La$_3$PdSb$_2$ (Immm, orthorhombic) was studied in ML-r2SCAN, where its enthalpy of formation equals -1.23 eV/atom.